Estimated by a model fitted to DFT

Task: estimate the ML-predicted HSE06 result for the nearest-neighbour pair of Se on the O sublattice and an extra Li atom between lattice sites in HfO2 in Pca21.
Answer: Fermi-level-dependent binding energy at the host's own trapped hole's level -0.98 eV

Task: estimate the estimated HSE06 result for the S_O-C_i complex in α-Al2O3.
Answer: binding energy (attraction positive) for S_O(0) + C_i(+2) → S_O–C_i(+2) 1.19 eV

Q: What does ML-HSE06 give for the Zn_Si-Mn_i complex in silicon?
A: The binding energy (positive if they attract) (Fermi level at mid-gap) is 2.01 eV.

Q: What does estimated HSE06 give for an interstitial F atom and Ga substituting for As side by side in zinc-blende GaAs?
A: The binding energy (positive if they attract) (Ga_As(+1) + F_i(-1) → Ga_As–F_i(0)) is 0.99 eV.

Task: estimate the ML-estimated HSE06 result for the Sn-on-B substitution adjacent to one F atom in place of a host N atom in h-BN.
Answer: energy released by the reaction F_N(0) + Sn_B(0) → F_N–Sn_B(0) 3.8 eV

Q: What does ML-estimated HSE06 give for the Ga_Al-Si_N pair in wurtzite AlN?
A: The binding energy for all-neutral constituents is 0.33 eV.

Task: estimate the ML-estimated HSE06 result for the Cu_Zr-Sc_Zr complex in monoclinic ZrO2.
Answer: reaction energy gain for Cu_Zr(0) + Sc_Zr(0) → Cu_Zr–Sc_Zr(0) 0.91 eV

Q: What does ML-predicted HSE06 give for the Ga_Si-Te_N complex in β-Si3N4?
A: The defect-pair binding energy for Ga_Si(-1) + Te_N(-1) → Ga_Si–Te_N(-2) is -0.1 eV.

Task: estimate the estimated HSE06 result for Sn in place of one Si atom next to Sn replacing a Si atom in α-quartz SiO2.
Answer: binding energy (positive if they attract) (Sn_Si(0) + Sn_Si(0) → Sn_Si–Sn_Si(0)) -0.15 eV

Q: What does estimated HSE06 give for a V_Ge vacancy next to interstitial sodium in diamond-cubic Ge in Fd-3m?
A: The binding energy at E_F = mid-gap is 1.05 eV.

Task: estimate the ML-estimated HSE06 result for a complex of substitutional Ge on the Zn sublattice and an Y atom occupying a Zn site in B4 ZnO.
Answer: energy released by the reaction Ge_Zn(0) + Y_Zn(+1) → Ge_Zn–Y_Zn(+1) 0.2 eV

Task: estimate the surrogate HSE06 result for the I_O-O_Ga pair in monoclinic Ga2O3.
Answer: binding energy when E_F lies at the conduction band's bottom 3.06 eV